Estimated by a model fitted to DFT

| Formula | Symmetry | System | Theory | Remark | Result |
|---|---|---|---|---|---|
| wurtzite GaN | P63mc | Sn on the Ga sublattice directly beside Ag occupying one Ga site | surrogate HSE06 | - | binding energy of the 0 complex 0.54 eV |
| monoclinic HfO2 | - | nearest-neighbour pair of one F atom in an interstitial position and an extra Fe atom between lattice sites | ML-predicted HSE06 | - | binding energy for all-neutral constituents 2.9 eV |
| 4H-SiC | P63mc | Mg_C-Se_C complex | ML-estimated HSE06 | - | complex binding energy for total charge +1 1.23 eV |
| h-BN | - | complex of Zn in place of one B atom and a B vacancy | ML-predicted HSE06 | - | binding energy (positive if they attract) (Zn_B(-1) + v_B(-3) → Zn_B–v_B(-4)) -1.06 eV |
| wurtzite BeO | P63mc | B_Be-C_Be complex | surrogate HSE06 | shallow levels aren't counted | position of the -1/-3 level above the VBM 7.68 eV |
| θ-Al2O3 | - | nearest-neighbor pair of a Na interstitial and the O vacancy | ML-estimated HSE06 | - | binding energy (positive if they attract) (between neutral defects) 1.64 eV |
| molybdenite (MoS2) | P63/mmc | Ge_Mo substitution paired with selenium in place of one sulfur atom | estimated HSE06 | - | fixed-charge binding energy (q = -2) -0.05 eV |
| hafnon, HfSiO4 | - | Ag on Si's site next to B on Si's site | ML-estimated HSE06 | - | equilibrium binding energy at mid-gap -0.63 eV |
| germanium | - | Ge vacancy beside a Te atom occupying a Ge site | ML-estimated HSE06 | - | binding energy, neutral complex from neutral partners 3.06 eV |
| antiferrodistortive SrTiO3 | - | Ge on Sr's site next to Mg on Sr's site | surrogate HSE06 | - | binding energy of the complex formed via Ge_Sr(+2) + Mg_Sr(0) → Ge_Sr–Mg_Sr(+2) 0.16 eV |
| AlN | P63mc | migration of interstitial carbon, wurtzite, charge 0 | ML-estimated HSE06 | - | kinetic barrier to long-range diffusion 1.89 eV |
| zinc-blende ZnS | - | In occupying one Zn site with one Re atom in place of a host Zn atom as its nearest neighbour | estimated HSE06 | - | binding energy (positive if they attract) (between neutral defects) 0.77 eV |
| bixbyite In2O3 | - | Ta on In's site next to interstitial F | ML-HSE06 | - | neutral complex dissociation energy 2.61 eV |
| zinc-blende ZnTe | - | P_Zn-S_Te pair | surrogate HSE06 | - | fixed-charge binding energy for P_Zn(+1) + S_Te(0) → P_Zn–S_Te(+1) 0.44 eV |
| rhombohedral LaAlO3 | - | Mn_La-Mo_Al pair | surrogate HSE06 | shallow levels aren't counted | thermodynamic charge transition level (+3/+2) from the valence band 1.57 eV |
| wurtzite ZnO | - | F on O's site next to interstitial Co | ML-HSE06 | shallow levels aren't counted | transition level above valence band (+3/+2) 0.73 eV |